Within ML-DFT (r2SCAN), SrPaAsO6 [P-31c] is found to have a hole mass of 4 m_e.
Within ML-DFT (r2SCAN), LaS on GaP(001) is found to have an interface energy of 0.6 J/m².
Within ML-r²SCAN+U, NiFe2SnO6 [R3] is found to have an energy of formation of -1.7 eV per atom.
Tl2ZnSnSe4 [P4212] was studied in ML-PBEsol+U, on the structure from r²SCAN+rVV10, where its electronic permittivity equals 10.
the orthorhombic FeS (013) surface [Pnma] was studied in ML-DFT (r2SCAN), where its surface energy equals 0.5 J/m².
Within ML-DFT (r2SCAN), the triclinic Lu₃B₅O₁₂ (110) surface [P-1] is found to have an ionization potential of 6.6 eV.
Within ML-r²SCAN+rVV10, monoclinic HfP₂Se₇ [C2] is found to have a hole mass of 1.2 m_e.
a film of Cu(110) [Fm-3m] on Cu₂SiS₃(010) [Cc] was studied in ML-r²SCAN+rVV10 with HSE06 band edges (remark: this method failed a lab check), where its electron barrier equals 1.5 eV.
Within ML-r²SCAN+rVV10, amorphous Ge25As15Si6Te54 (remark: a learned potential made the glass) is found to have a Young's modulus of 23 GPa.
Within ML-HSE06+SOC, Hg₀.₆₈₇₅Zn₀.₃₁₂₅S₀.₀₆₂₅Te₀.₉₃₇₅/Mg₀.₂₅Cd₀.₇₅Te, pseudomorphic on CdTe(001) (remark: this method failed a lab check) is found to have an electron barrier from the first layer into the second of 1.0 eV.
Within ML-DFT (r2SCAN), tetragonal Pd₅CuSb [P4/mmm] is found to have a predicted band gap of 0.0 eV.
orthorhombic FeCo₃H₃SeF₁₉ [Cmmm] (T = 300 K) was studied in ML-r²SCAN+U, where its isotopically pure lattice thermal conductivity equals 2.0 W/(m K).
Within ML-r²SCAN+rVV10, amorphous lutetium calcium boron oxide (Lu₀.₅₉Ca₀.₃B₀.₁₁O₁.₃₅) (remark: a learned potential made the glass) is found to have a Young's modulus of 96 GPa.
Within ML-DD-RSH-CAM, Al on Zr's site in Zr2SeS3 [C2/m] (remark: further charges may be stable) is found to have a transition level above valence band (0/-1) of 0.2 eV.
Within ML-DFT (r2SCAN), tetragonal HgCd₃₅Te₂₈Se₈ [P-4m2] is found to have an electronic permittivity by r2SCAN of 7.6.
Within ML-PBE0, CsPbAcF6 [I4mm] is found to have an electronic permittivity of 2.4.
the cubic Mo₃Sr (111) surface [Pm-3n] was studied in ML-DFT (PBEsol), where its work function equals 2.7 eV.
Within ML-DFT (r2SCAN), the orthorhombic TmLuIr (102) surface [Pnma] is found to have a surface energy of 1.3 J/m².
triclinic Be₁₉H₁₈N₂ [P-1] was studied in ML-r²SCAN+rVV10, where its mean electron mass equals 1.3 electron masses.
TaZr₃ on a HfO₂ substrate was studied in ML-DFT (r2SCAN) (remark: a learned potential made the glass), where its unrelaxed work of separation equals 3.7 J/m².
Within an ML model of the study of adsorption in HSE06+D4 (starting from r²SCAN's structures), the orthorhombic TaVS₄ (001) surface [Pmn2₁] is found to have an adsorption energy of H by HSE06+D4 of -0.1 eV.
The (100) surface of tetragonal TaO(VO₄) [I-4m2] was studied in ML-DFT (r2SCAN), where its surface energy equals 0.7 J/m².
a-(La₀.₇₅B₀.₂₅)₂O₃ was studied in ML-r²SCAN+rVV10 (remark: a learned potential made the glass), where its density equals 5.7 g/cm³.
monoclinic Cs₂KBiCl₆ [P2₁/c] was studied in ML-r²SCAN+rVV10, where its mean electron mass equals 1.3 electron masses.